Crystal	Symmetry	Theory	Interband ε2 (3 eV)
Zr2TePt2S2	R3m	ML-DFT (r2SCAN)	11.9
Au2N3Nb2Ni2Zn4	P-43m, No. 215	ML-DFT (r2SCAN)	14.2
CsFe2O6	R-3m	ML-DFT (r2SCAN)	4.41
CoGaScV	P4/mmm, No. 123	ML-DFT (r2SCAN)	19.6